Estimated by a model fitted to DFT

Q: What does ML-r2SCAN+rVV10 give for a film of tetragonal Pd₄S(110) on tetragonal HgCdTe₂(100) [zincblende (110)] (remark: this method failed a lab check: work of separation)?
A: The work of separation is 1.84 J/m².

Q: What does ML-r2SCAN+rVV10 give for a film of tetragonal Ga₂Te₅(101) on rhombohedral Sr₂NI(101̄1)?
A: The work of separation is 0.56 J/m².